# Neural-network predictions for possibly hypothetical materials (not simulated directly)

Calculations on the interface of NaTaO3 with BiIn0.25Lu0.75O3 grown on BiAlO3(001) with an ML model of a dielectric-dependent hybrid+SOC (remark: this method failed a lab check) yield a hole barrier from the first layer into the second of -1.52 eV.
With an ML model of a dielectric-dependent hybrid+SOC, we obtain for Y0.5Bi0.5ScO3/Ba0.5Pb0.5SnO3 on PbSnO3(001) (remark: this method failed a lab check) a hole barrier from the first layer into the second of 0.83 eV.
With an ML model of a dielectric-dependent hybrid+SOC, we obtain for Ba0.5Pb0.5ZrO3/Sr0.5Pb0.5SnO3 on YScO3(001) (remark: this method failed a lab check) a hole barrier from the first layer into the second of 0.21 eV.
Calculations on Ba0.5Pb0.5Hf0.75Sn0.25O3/Ba0.5Sr0.5TiO3 on KTaO3(001) with an ML model of a dielectric-dependent hybrid+SOC (remark: this method failed a lab check) yield a hole barrier from the first layer into the second of 0.14 eV.
With an ML model of a dielectric-dependent hybrid+SOC, we obtain for β-Ga2O3/β-Al1.5In0.5O3 on β-Al0.5Ga1.5O3(−201) (remark: this method failed a lab check) a hole barrier from the first layer into the second of 0.01 eV.
With an ML model of a dielectric-dependent hybrid+SOC, we obtain for the interface of PbHfO3 with Ba0.5Sr0.5HfO3 grown on BiInO3(001) (remark: this method failed a lab check) a hole barrier from the first layer into the second of 1.17 eV.
Calculations on the interface of KNb0.5Sb0.5O3 with NaTaO3 grown on SrTiO3(001) with an ML model of a dielectric-dependent hybrid+SOC (remark: this method failed a lab check) yield a hole barrier from the first layer into the second of -0.14 eV.
With an ML model of a dielectric-dependent hybrid+SOC, we obtain for the interface of K0.5Na0.5Ta0.5Nb0.5O3 with AgTaO3 grown on PbTiO3(001) (remark: this method failed a lab check) a hole barrier from the first layer into the second of -0.62 eV.
Calculations on the interface of La0.5Bi0.5Al0.25Sc0.75O3 with K0.5Ag0.5Ta0.75Sb0.25O3 grown on PbTiO3(001) with an ML model of a dielectric-dependent hybrid+SOC (remark: this method failed a lab check) yield a hole barrier from the first layer into the second of 0.95 eV.
With an ML model of a dielectric-dependent hybrid+SOC, we obtain for the interface of β-Al0.5In0.25Ga1.25O3 with β-AlIn0.25Ga0.75O3 grown on β-Al0.75Ga1.25O3(−201) (remark: this method failed a lab check) a hole barrier from the first layer into the second of 0.21 eV.
Calculations on KTa0.25Sb0.75O3/La0.5Y0.5LuO3 on LSAT(001) with an ML model of a dielectric-dependent hybrid+SOC (remark: this method failed a lab check) yield a hole barrier from the first layer into the second of -1.38 eV.
Calculations on the interface of β-(Al0.375Ga0.625)2O3 with β-Al0.25In0.25Ga1.5O3 grown on β-Al0.75In0.25GaO3(010) with an ML model of a dielectric-dependent hybrid+SOC (remark: this method failed a lab check) yield a hole barrier from the first layer into the second of 0.00 eV.
With an ML model of a dielectric-dependent hybrid+SOC, we obtain for the interface of SrZr0.75Hf0.25O3 with Ba0.5Ca0.5ZrO3 grown on Ba0.5Sr0.5TiO3(001) (remark: this method failed a lab check) a hole barrier from the first layer into the second of -0.02 eV.
With an ML model of a dielectric-dependent hybrid+SOC, we obtain for the interface of β-(Al0.375Ga0.625)2O3 with β-(In0.25Ga0.75)2O3 grown on β-Ga2O3(010) (remark: this method failed a lab check) a hole barrier from the first layer into the second of -0.02 eV.
With an ML model of a dielectric-dependent hybrid+SOC, we obtain for the interface of Ba0.5Sr0.5Zr0.25Ge0.75O3 with K0.5Ag0.5NbO3 grown on SrTiO3(001) (remark: this method failed a lab check) a hole barrier from the first layer into the second of -0.49 eV.
Calculations on BaTiO3/BaSn0.5Ge0.5O3 on NdScO3(001) with an ML model of a dielectric-dependent hybrid+SOC (remark: this method failed a lab check) yield a hole barrier from the first layer into the second of 0.41 eV.